Task: estimate the ML-r²SCANh result for Ca3Ga2O6 (space group I4/mmm).
Answer: static dielectric constant 22.3

Q: What does ML-r²SCAN and r²SCAN+rVV10 give for lead monoxide (space group Pmn21, #31)?
A: The static dielectric constant is 29.0.

Q: What does ML-r²SCAN and HSE06 give for copper(II) pyroarsenate (space group C2/m, #12)?
A: The static dielectric constant is 9.4.

Task: estimate the ML-r²SCAN+U, with HSE06's ε∞ result for CoVO4 (space group Imma).
Answer: static dielectric constant 15.4

Q: What does ML-r²SCAN+U and HSE06 give for Ga2Al12SrNa2O22 (space group C2/c, #15)?
A: The static dielectric constant is 9.5.

Task: estimate the ML-r²SCAN+U, with HSE06's ε∞ result for RbNaMoO3 (space group P21).
Answer: static dielectric constant 8.6

Task: estimate the ML-r²SCAN result for FeCS (space group P21/c).
Answer: static dielectric constant 20.2

Q: What does ML-r²SCAN give for Sc2CaTe4 (space group Pna21, #33)?
A: The static dielectric constant is 21.4.